Estimates from a network trained on simulations for real and hypothetical materials (not simulated directly):

Within ML-r2SCAN+U and HSE06, InTi7Si8O28 (space group C2) is found to have an optical permittivity ε$_{opt}$ of 3.48.

monoclinic HgBeTe2 (space group Cm) was studied in ML-HSE, where its optical permittivity ε$_{opt}$ equals 8.8.